Estimates, from a fitted model

Columns: ML-estimated bandgap [electronvolts]; ML-estimated indentation hardness [HV]; ML-estimated Debye temperature [kelvins]; ML-estimated volume per atom V₀ [Å³ per atom]; ML-estimated static permittivity
Ba0.3Zn0.7In2S4: 2.51, 300, 253, 23.1, 13.2
Y0.2Er0.8Ni0.96Sb: 0.14, 575, 322, 20.6, 19.7
ZnTe0.9Se0.1: 2.18, 130, 229, 27.5, 10.1
bismuth selenochloride (BiSeCl): 1.52, 80, 149, 27.4, 37.4
Al1.98In0.02Se3: 3.09, 360, 263, 24.8, 8.7
La2.9Y0.1CoGaS7: 1.73, 400, 275, 22.4, 15.6
Mn2.3Co0.7TeO6: 2.41, 708, 445, 11.56, 12.8
Li3NbBr7: 1.56, 100, 164, 25.4, 9.1